Estimates for ideal, clean interfaces

cubic Cs2PtCl6(111) on top of orthorhombic Rb2PtS2(011) | ML-r2SCAN+rVV10 | work of separation: 0.49 J/m²
B2 TiTc(100) on top of cubic BaSe(100) | ML-r2SCAN+rVV10 (remark: this method failed a lab check: work of separation) | work of separation: 1.33 J/m²
η′-Cu6Sn5(110) on top of cubic MgAg(100) | ML-r2SCAN+rVV10 | work of separation: 1.99 J/m²
Cmcm Zr3AlN(021) on P63mc CdS(10-10) | ML-r2SCAN+rVV10 (remark: this method failed a lab check: work of separation) | work of separation: 2 J/m²
cubic InAs(110) on top of tetragonal AgInSe2(103) | ML-r2SCAN+rVV10 | work of separation: 0.75 J/m²
Hf(0001)/bixbyite-type In2O3(110) stack | ML-r2SCAN+rVV10 (remark: this method failed a lab check: a work of adhesion's change between two substrates) | work of separation: 4.05 J/m²
hexagonal La10Si8O3(10-10) on top of C15 ZrW2(111) | ML-r2SCAN+rVV10 | work of separation: 3.42 J/m²
I41md NbAs(001) on Pm-3m CsHgF3(100) | ML-r2SCAN+rVV10 (remark: this method failed a lab check: work of separation) | work of separation: 4.41 J/m²
tetragonal Mn2Au(110) on top of tetragonal Sm2O2Te(102) | ML-r2SCAN+rVV10 (remark: this method failed a lab check: work of separation) | work of separation: 1.19 J/m²
Tl(0001)/B-ended NbB2(0001) stack | ML-r2SCAN+rVV10 (remark: this method has passed no lab check, and failed one on pairs that react) | work of separation: 1.52 J/m²
hexagonal NbB2(10-11) on top of cubic ScSb(100) | ML-r2SCAN+rVV10 | work of separation: 1.85 J/m²
Im-3m Ta(111) on Fd-3m HfMo2(111) | ML-r2SCAN+rVV10 | work of separation: 5.47 J/m²
hexagonal Ta2AlC(0001) on top of tetragonal V5Si3(101) | ML-r2SCAN+rVV10 | work of separation: 4.93 J/m²
Fm-3m Ir(110) on Pm-3m BaNbO3(111) | ML-r2SCAN+rVV10 | work of separation: 4.01 J/m²
Ir(111) on K-ended KMgF3(001) (cubic perovskite structure) | ML-r2SCAN+rVV10 (remark: this method failed a lab check: a work of adhesion's change between two substrates) | work of separation: 0.41 J/m²
Im-3m Li(110) on C2/c SrAl4O7(110) | ML-r2SCAN+rVV10 (remark: this method failed a lab check: work of separation) | work of separation: 1.76 J/m²
Fm-3m Fe3Al(110) on Fm-3m K2SiF6(110) | ML-r2SCAN+rVV10 (remark: this method failed a lab check: work of separation) | work of separation: 0.45 J/m²
cubic ZrOS(110) on top of tetragonal ZnSnP2(110) | ML-r2SCAN+rVV10 | work of separation: 1.27 J/m²
rhombohedral AgInO2(01-12) on top of cubic K2PtCl6(100) | ML-r2SCAN+rVV10 | work of separation: 0.36 J/m²
Ir(111)/YF3(010) stack | ML-r2SCAN+rVV10 (remark: this method failed a lab check: a work of adhesion's change between two substrates) | work of separation: 0.43 J/m²
I4/mmm TiAl3(112) on Pnma SnSe(100) | ML-r2SCAN+rVV10 (remark: this method failed a lab check: work of separation) | work of separation: 0.88 J/m²
tetragonal WB(001) on top of SiO2(001) [I-42d] | ML-r2SCAN+rVV10 (remark: this method failed a lab check: work of separation) | work of separation: 1.65 J/m²
hexagonal Hf2S(0001) on top of trigonal SrZn2P2(0001) | ML-r2SCAN+rVV10 (remark: this method failed a lab check: work of separation) | work of separation: 2.59 J/m²
trigonal MgI2(0001) on top of hexagonal K3Sb(10-10) | ML-r2SCAN+rVV10 | work of separation: 0.16 J/m²
C2/m NbSb2(001) on Fd-3m LaPt2(100) | ML-r2SCAN+rVV10 | work of separation: 2.66 J/m²
hexagonal Ti2GaC(0001) on top of orthorhombic V3B4(112) | ML-r2SCAN+rVV10 | work of separation: 5.08 J/m²
Fm-3m Au(111) on I-42d AgGaTe2(101) | ML-r2SCAN+rVV10 (remark: this method failed a lab check: work of separation) | work of separation: 1.04 J/m²
orthorhombic Ta5B6(111) on top of fcc Pt(100) | ML-r2SCAN+rVV10 | work of separation: 5.05 J/m²
palmierite-type Sr3V2O8(01-12) on top of α-SnWO4(010) | ML-r2SCAN+rVV10 | work of separation: 0.54 J/m²
hexagonal Pt2B(0001) on top of perovskite CaSnO3(001) | ML-r2SCAN+rVV10 (remark: this method failed a lab check: work of separation) | work of separation: 1.95 J/m²
cubic HfB12(111) on top of tetragonal SnO(001) | ML-r2SCAN+rVV10 (remark: this method failed a lab check: work of separation) | work of separation: 1.29 J/m²
P-3m1 PtTe2(0001) on P21/m Nb2Se3(10-1) | ML-r2SCAN+rVV10 | work of separation: 0.39 J/m²